Approximate values: calculated results with some random noise added.

For Y on Zr's site next to a vacancy of O in ZrSiO4 (I41/amd), approximate PBE0 gives the ε(1+/1-) − E_v as 3.66 eV.
With the approximate r²SCAN functional, the migration barrier within the (0 0 1) plane for diffusion of titanium-site chromium via titanium vacancies in hcp Ti works out to 0.38 eV.
The entry for the Sr_Hf-Sc_Hf complex in m-HfO2 (remark: the host may rearrange around Sc_Hf–Sr_Hf(0); the host may rearrange around Sr_Hf(0)) records the approximate HSE E_b for neutral defects (isolated defects minus complex) as 1.1 eV.
For diffusion of oxygen-site nitrogen via oxygen vacancies in rhombohedral AlLaO3 (singly positive), the approximate r²SCAN 3D migration barrier is 1.19 eV.
For Zn in place of Ge or Si at the interface of Si0.75Ge0.25 on Si(110) (1.19×10¹⁴ per cm²) (remark: the alloy is an ordered stand-in), the E_seg (relative to bulk Si0.75Ge0.25) expected from approximate r²SCAN is 0.10 eV.
Applied to diffusion of platinum-site tungsten via platinum vacancies in fcc Pt, approximate r²SCAN gives the diffusion activation energy as 3.11 eV.
Using approximate HSE, we find that the 3D migration barrier for Si migration by the interstitial mechanism in GaSb (F-43m, zinc-blende, charge +2) is 1.8 eV.
